ML-r²SCAN+rVV10 gives Ag2BrClF (space group C2/m, #12) a ΔHf of -0.8 eV atom⁻¹.
ML-r²SCAN+U predicts that Cu2O5Ra2 (space group Pna21, #33) has a ΔHf of -1.7 eV atom⁻¹.
ML-r²SCAN+rVV10 gives BeMg2SiTe4 (space group I-42m, #121) a ΔHf of -0.5 eV atom⁻¹.
ML-r²SCAN+rVV10 predicts that La3S16Sn6V2 (space group I-43m, #217) has a ΔHf of -1.1 eV atom⁻¹.
ML-r²SCAN predicts that Cu2Te2AsPt2S3 (space group Pmma) has a ΔHf of -0.3 eV atom⁻¹.
ML-r²SCAN+rVV10 gives GaInP2S8 (space group P222, #16) a ΔHf of -0.5 eV atom⁻¹.
ML-r²SCAN+rVV10 gives Cs2FMo (space group Pm, #6) a ΔHf of -1.2 eV atom⁻¹.
ML-HSE06 predicts that TaGa4O4 (space group P1) has a ΔHf of -1.6 eV atom⁻¹.
ML-r²SCAN+rVV10 gives Fr4Rb5Sb5 (space group P21/c, #14) a ΔHf of -0.6 eV atom⁻¹.
ML-r²SCAN gives HfZrTi6H8 (space group Fm-3m) a ΔHf of -0.4 eV atom⁻¹.
ML-r²SCAN gives Al2O5W (space group C2/m, #12) a ΔHf of -2.8 eV atom⁻¹.
ML-r²SCAN predicts that Mg4N2Si (space group Cmcm, #63) has a ΔHf of -0.6 eV atom⁻¹.
ML-r²SCAN+rVV10 gives CaCoZnSb2 (space group I4/mmm) a ΔHf of -0.4 eV atom⁻¹.
ML-r²SCAN+rVV10 gives BaLaSn (space group Cccm, #66) a ΔHf of -0.7 eV atom⁻¹.
ML-r²SCAN gives Al4Li2O22W7 (space group C2/m, #12) a ΔHf of -2.4 eV atom⁻¹.
ML-r²SCAN gives Al2AsTi (space group Pmmn, #59) a ΔHf of -0.5 eV atom⁻¹.